Estimates, from a fitted model

# ML-estimated band gap energy [electron volts]; ML-estimated microhardness [gigapascals]
Rb2DyAg3Te4 (rubidium dysprosium silver telluride): 1.39 1.11
cubic KCl0.2Br0.8 (Fm-3m, no. 225): 7.20 0.080
Tl0.97Cs0.03YSe2 (thallium cesium yttrium selenide): 1.55 1.58
Ag2SbO3: 2.02 3.19
RbHgBr3 (rubidium mercury bromide): 3.02 0.407
YLaSSeO: 2.66 3.96
PdRb2P2S6: 2.12 1.18
ZnI1.96Cl0.04O6: 3.96 2.58
Ba0.94Sr0.06NaF3 (barium strontium sodium fluoride): 9.95 1.13
CdSb0.2Bi0.8S2Cl: 1.96 1.06
Cu4Na2B4O11: 2.48 6.0
MgS3Se: 2.36 2.16
Sr0.08La0.92BiFe2O6: 2.09 6.4
SbH56C24N4O9: 4.81 1.33
CaCu2SiSe4: 2.43 2.73
Cs2P (cesium phosphide): 0.83 0.99
Ge0.2Si0.8S2: 3.55 2.96
Cu1.46Ni0.54O: 2.01 2.77
Y7Cl11O5: 6.04 2.33
LiScTe2 (lithium scandium telluride): 1.16 1.70
Sr2BNbO6: 3.74 7.6
HgAgCuGeS4: 1.42 2.02
Cu1.88Ag0.12HgSnS4: 0.93 2.05
Na3BiO3 (P213): 3.15 2.47
Na2S2Pt: 1.52 1.89
Bi2Se2.55S0.45: 0.38 1.11
ZnTl2SiSe4: 1.80 1.33
K3ScSe3 (potassium scandium selenide): 2.41 0.91
SrCdSiSe4: 2.91 2.30
Ti2La2Te2O5: 0.65 4.90
Rb2NaYI6 (rubidium sodium yttrium iodide): 3.70 0.62
AgSb2AsSe2: 0.87 1.41